Task: estimate the ML-r2SCAN meta-GGA result for Al8SbAs7 (F-43m).
Answer: mean lattice thermal conductivity with one isotope of each element at 300 K by the Boltzmann equation in r2SCAN 62 W/(m K)

Q: What does ML-r2SCAN+rVV10 with HSE06 band edges give for the 1L-SnS2/titanium disulfide interface (remark: this method failed a lab check)?
A: The electron barrier is 0.9 eV.

Q: What does ML-r2SCAN+rVV10, from the Fermi surface give for As2In3 (P63/mmc)?
A: The mean plasma frequency is 3.2 eV.

Q: What does ML-r2SCAN meta-GGA give for the (10-17) surface of Y5Rh4Pt (R-3m)?
A: The work function is 3.2 eV.

Q: What does ML-r2SCAN with HSE06 band edges give for Mo on the Mg site (Mo_Mg) in Mg2MoS4 (C2/c) (remark: further charges may be stable)?
A: The transition level above valence band (+1/0) is 0.9 eV.

Q: What does ML-r2SCAN+rVV10 give for CaZr(H2PO2)6 (P21)?
A: The shear modulus is 10 GPa.

Q: What does ML-r2SCAN+rVV10 give for melt-quenched amorphous P13Se7Te80 (remark: a learned potential made the glass)?
A: The density is 5.4 g/cm³.

Task: estimate the ML-r2SCAN meta-GGA result for HfBa on amorphous SiO2 (remark: a learned potential made the glass).
Answer: unrelaxed work of separation 2.6 J/m²

Task: estimate the ML-r2SCAN with HSE06 band edges result for a substitutional F impurity at the S site (F_S) in Al4C2SeS (I-4) (remark: further charges may be stable).
Answer: transition level above valence band (+1/0) 2.2 eV

Q: What does ML-HSE06 hybrid DFT give for the (110) surface of Ho6Al2Hg4SeS15 (Cmc21) (from the bulk band edges) (remark: 4f levels left out)?
A: The ionization energy is 6.5 eV.

Q: What does ML-r2SCANh give for NaTa3O8 (P-62m)?
A: The electronic permittivity is 4.7.

Q: What does an ML model of a dielectric-dependent hybrid+SOC give for La0.5Y0.5ScO3/PbTiO3 on SrTi0.25Ge0.75O3(001) (remark: this method failed a lab check)?
A: The hole barrier from the first layer into the second is -1.1 eV.